Machine-learning estimates, not calculations

When Ti hopping between interstitial positions in 3C-silicon carbide in F-43m (doubly positive) is calculated with estimated DFT-HSE06, the migration barrier is 2.58 eV.